Q: What does ML-HSE06 + SOC give for AlAs0.25P0.75/AlAs0.9375Sb0.0625 on In0.625Al0.375P(001)?
A: The predicted energy gap of the first layer is 1.73 eV.